Neural-network predictions for real and hypothetical materials

| Crystal | Space group | System | Theory | Remark | Result |
|---|---|---|---|---|---|
| non-crystalline TeO$_{2}$-Nb$_{2}$O$_{5}$-La$_{2}$O$_{3}$ (molar ratio 85.7:8:6.3) | - | - | ML-r²SCAN+rVV10 | a learned potential made the glass | density (d) 5.47 g/cm^3 |
| ZnTe3O6 | Cmmm | - | ML-HSE | - | total (electronic + ionic) dielectric constant 21.6 |
| amorphous SiO$_{2}$/HfO$_{2}$ stack with an oxide layer whose cations are 75% tellurium and 25% vanadium | - | - | ML-r²SCAN | a learned potential made the glass; this method failed a lab check; the HfO2 is largely crystalline | Vth change -0.799 V |
| MgS (100) (Fm$\bar{3}$m)/SrZnF$_{4}$ (001) (I4$_{1}$/a) interface | - | - | ML-r²SCAN+rVV10 | this method failed a lab check | work of separation W$_{sep}$ 1.12 J/m2 |
| Ga$_{7}$InAs$_{8}$ | F$\bar{4}$3m, No. 216 | C substituting for As, in the growth regime where the defect forms most readily | ML-r²SCAN with HSE06 band edges | further charges may be stable | formation energy ΔE$_{f}$ with the Fermi level at the center of the bandgap 1.71 eV |
| Ca$_{2}$Cs$_{7}$H$_{11}$ | I4/mmm, No. 139 | - | ML-r²SCAN+rVV10 | - | bulk modulus 15.2 GPa |
| phosphorene monolayer contacted by Os (0001) | - | - | ML-r²SCAN+rVV10 with HSE06 band edges | this method failed a lab check | E$_{c}$ − E$_{F}$ at the interface 0.45 eV |
| GdHF$_{10}$B$_{2}$ | P2$_{1}$/m, No. 11 | - | ML-r²SCAN | - | m$_{h}$ 14.1 mₑ |
| TiAl$_{3}$/H-terminated diamond (001) metal-semiconductor junction | - | - | ML-r²SCAN with HSE06 band edges | this method failed a lab check | E$_{c}$ − E$_{F}$ at the interface 4.90 eV |
| Sr2AlGeP | P21/m | Ho on Sr's site | ML-r²SCAN+rVV10 with HSE06 band edges | further charges may be stable; 4f levels left out | E(0/1+) - E$_{VBM}$ 0.62 eV |
| Al$_{3}$Mo$_{4}$O$_{10}$ | P2$_{1}$, No. 4 | (20$\bar{1}$) surface plane | ML-r²SCAN+rVV10 | - | surface energy σ 1.93 J/m2 |
| monolayer MoSe2 on RuO2(110) | - | - | ML-r²SCAN+rVV10 with HSE06 band edges | this method failed a lab check | E$_{c}$ − E$_{F}$ at the interface 1.40 eV |